Surrogate-model predictions

Compound	Functional	Remark	Result
Pt(001) on NbSi2(11−21) (C40 structure)	ML-r²SCAN+rVV10	this method has passed no lab check, and failed one on pairs that react	work of separation (WoS) 4.8 J/m2
tetragonal NbAs(001) on cubic CaS(100)	ML-r²SCAN+rVV10	this method failed a lab check: work of separation	work of interfacial separation 0.97 J/m2
cubic ZrRu(110) on tetragonal Zr2Si(001)	ML-r²SCAN+rVV10	-	work of interfacial separation 3.64 J/m2
cubic ZrN(100) on A15 Cr3Si(110)	ML-r²SCAN+rVV10	-	work of interfacial separation 3.73 J/m2
P63/mmc Tc(10-10) on F-43m ZnS(100)	ML-r²SCAN+rVV10	this method failed a lab check: work of separation	work of interfacial separation 2.5 J/m2
Rh(001) on ZnTiO3(10−14) (ilmenite structure)	ML-r²SCAN+rVV10	this method failed a lab check: a work of adhesion's change between two substrates	work of separation (WoS) 1.57 J/m2
tetragonal MoO2(001) on cubic SrTe(100)	ML-r²SCAN+rVV10	this method failed a lab check: work of separation	work of interfacial separation 1.23 J/m2
monoclinic Ni5Ge3(100) on cubic LuNiSb(110)	ML-r²SCAN+rVV10	this method failed a lab check: work of separation	work of interfacial separation 2.71 J/m2
hexagonal NbSi2(10-10) on D8m W5Si3(100)	ML-r²SCAN+rVV10	-	work of interfacial separation 3.38 J/m2
Al3Sc(111) on KMgF3(110) (cubic perovskite structure)	ML-r²SCAN+rVV10	this method failed a lab check: a work of adhesion's change between two substrates	work of separation (WoS) 0.54 J/m2
hexagonal Co(0001) on orthorhombic PtGe(011)	ML-r²SCAN+rVV10	-	work of interfacial separation 2.69 J/m2
tetragonal Nb5Si3(100) on HfO2(010) (Pbca)	ML-r²SCAN+rVV10	this method failed a lab check: work of separation	work of interfacial separation 2.19 J/m2
P-3m1 Ta2C(01-11) on P-43m Cu3NbS4(110)	ML-r²SCAN+rVV10	this method failed a lab check: work of separation	work of interfacial separation 1.85 J/m2
hexagonal Hf5Si3(10-10) on tetragonal Hf5Te4(110)	ML-r²SCAN+rVV10	-	work of interfacial separation 2.31 J/m2
Immm V3B4(001) on P-3m1 MgI2(0001)	ML-r²SCAN+rVV10	this method failed a lab check: work of separation	work of interfacial separation 0.55 J/m2
tetragonal FeNi(101) on orthorhombic ZrGe2(021)	ML-r²SCAN+rVV10	-	work of interfacial separation 2.82 J/m2
hexagonal Zr5Si3(10-10) on tetragonal Ba2SnO4(001)	ML-r²SCAN+rVV10	this method failed a lab check: work of separation	work of interfacial separation 1.78 J/m2
MgCu2-type ZrW2(110) on cubic MgSe2(110)	ML-r²SCAN+rVV10	this method failed a lab check: work of separation	work of interfacial separation 3.48 J/m2
P-3m1 MgO2H2(0001) on F-43m GaSb(111)A	ML-r²SCAN+rVV10	-	work of interfacial separation 0.28 J/m2
P6222 TaGe2(10-10) on Fmmm Cs2P3(001)	ML-r²SCAN+rVV10	this method failed a lab check: work of separation	work of interfacial separation 0.47 J/m2
trigonal HfS2(0001) on orthorhombic PtO2(110)	ML-r²SCAN+rVV10	-	work of interfacial separation 0.37 J/m2
hexagonal Pm(0001) on cubic ScAl3(111)	ML-r²SCAN+rVV10	-	work of interfacial separation 2.32 J/m2
α-Ga(111) on orthorhombic BaZnOS(110)	ML-r²SCAN+rVV10	this method failed a lab check: work of separation	work of interfacial separation 1.35 J/m2
hexagonal Re(0001) on hexagonal Mg(0001)	ML-r²SCAN+rVV10	-	work of interfacial separation 2.81 J/m2
face-centered cubic Pt(111) on trigonal Rb2PtC2(10-10)	ML-r²SCAN+rVV10	this method failed a lab check: work of separation	work of interfacial separation 0.83 J/m2
cubic TiN(100) on cubic InAs(100)	ML-r²SCAN+rVV10	this method failed a lab check: work of separation	work of interfacial separation 1.04 J/m2
hexagonal MoTe2(0001) on hexagonal Na3P(0001)	ML-r²SCAN+rVV10	-	work of interfacial separation 0.38 J/m2
orthorhombic BaZnF4(110) on hexagonal Si3N4(10-10)	ML-r²SCAN+rVV10	-	work of interfacial separation 1.71 J/m2
tetragonal Ir3Si(001) on hexagonal Re(0001)	ML-r²SCAN+rVV10	-	work of interfacial separation 5.81 J/m2
hexagonal close-packed Os(0001) on cubic V3Si(110)	ML-r²SCAN+rVV10	-	work of interfacial separation 5.7 J/m2
cubic Ar(100) on orthorhombic BiInO3(110)	ML-r²SCAN+rVV10	-	work of interfacial separation 0.21 J/m2
Pm-3m LaPd3(100) on Fdd2 Y3Ge5(001)	ML-r²SCAN+rVV10	-	work of interfacial separation 3.77 J/m2